Surrogate-model predictions

La(0001) (P63/mmc) on GaN(111)A (F-43m) by ML-predicted r2SCAN+rVV10 (remark: this method failed a lab check: work of separation) → work per unit area to separate the interface into two free surfaces 3 J/m2
Ti3AlN(100) (Pm-3m) on BaWO4(001) (I41/a) by ML-predicted r2SCAN+rVV10 (remark: this method failed a lab check: work of separation) → work per unit area to separate the interface into two free surfaces 1.4 J/m2
P63/mmc Nb2AlC(0001) on P63mc GaN(0001)A by ML-predicted r2SCAN+rVV10 (remark: this method failed a lab check: work of separation) → work per unit area to separate the interface into two free surfaces 4.6 J/m2
CrSb(0001) (P63/mmc) on RbLaO2(0001) (R-3m) by ML-predicted r2SCAN+rVV10 (remark: this method failed a lab check: work of separation) → work per unit area to separate the interface into two free surfaces 0.4 J/m2